ML estimates for possibly hypothetical materials (not calculations).

[ML-r2SCAN] Ru51Ag4Zr2 (Imma): predicted band gap = 0.00 eV
[ML-r2SCAN] Pd4Lu5Sn2 (I4/mmm): predicted band gap = 0.00 eV
[ML-r2SCAN] B1 thorium monoarsenide: predicted band gap = 0.00 eV
[ML-r2SCAN] Ir6HfY5 (Cmmm): predicted band gap = 0.00 eV
[ML-r2SCAN] La2Dy4Mo9O36 (C2/c) (remark: 4f levels left out): predicted band gap = 3.76 eV
[ML-r2SCAN] Rh2Co3In3VTa (P4/mmm): predicted band gap = 0.00 eV
[ML-r2SCAN] Cs2AlH5 (Cmcm): predicted band gap = 3.27 eV
[ML-r²SCAN+rVV10] C36H24Mo6O8S4Zn2 (P-1): predicted band gap = 2.09 eV
[ML-rev-vdW-DF2] Ga2Nb5Sb2Se3 (R-3m): predicted band gap = 0.00 eV
[ML-r²SCAN+rVV10] GaPt2Cs (I-42d): predicted band gap = 0.00 eV
[ML-r²SCAN+rVV10] SnSr5Cl12 (C2/m): predicted band gap = 4.19 eV
[ML-r2SCAN] Ca6Mg2Sc3ZnNi16O33 (Pm): predicted band gap = 0.00 eV